compound & space group & case & theory & remark & result \\
\hline
crystalline Hf₃TaN₄ electrode on a-HfO₂ & - & - & ML-r2SCAN meta-GGA & a learned potential made the glass; this method failed a lab check & effective workfunction Φ_eff 4.36 eV \\
Ca₂SiO₄(100) (Pnma)/Si(111) (Fd3̄m), lattice match 2 & - & - & ML-r2SCAN+rVV10 with HSE06 band edges & - & valence band discontinuity ΔEv (positive if higher in the film) -2.98 eV \\
amorphous Hf84Ti12Zr4 oxide & - & - & ML-r2SCAN+rVV10 & a learned potential made the glass & energy of formation -3.68 eV atom⁻¹ \\
LaAlN₂ & #152 & - & ML-HSE06 hybrid DFT & without LO-TO splitting & highest optical phonon frequency at Γ 836 cm⁻¹ \\
interface of KNbO₃ with BiAl₀.₂₅Sc₀.₇₅O₃, strained to AgNbO₃ (001) & - & - & an ML model of a dielectric-dependent hybrid with spin–orbit coupling & this method failed a lab check & valence band discontinuity ΔEv (positive if higher in the first layer) -0.90 eV \\
ZrNiPt & I4mm & - & ML-r2SCAN meta-GGA & - & compression modulus 183 GPa \\
K₂SrNpTe₄ & #10 & - & ML-r2SCAN+rVV10 & - & CBM effective mass 6.5 m₀ \\
La₃PbS₆ & #8 & carriers: holes & ML-HSE06 with spin-orbit coupling where it matters, averaged at 300 K & - & HSE06 mean hole effective mass mh* 2.55 m₀ \\
Mg₂TeS & #115 & neutral tellurium vacancy (V_Te), under tellurium-rich conditions & ML-r2SCAN meta-GGA & - & formation energy E_f 3.73 eV \\
Co(0001)/1L GeS junction & - & - & ML-r2SCAN+rVV10 with HSE06 band edges & this method failed a lab check & n-type Schottky barrier 1.02 eV \\
ZrMoP & #189 & - & ML-r2SCAN meta-GGA & - & bulk resistivity at room temperature 52 μΩ-cm \\
Li3ZnCdPtO6 & C2/m & - & ML-HSE06 hybrid DFT & - & predicted band gap 0.00 eV \\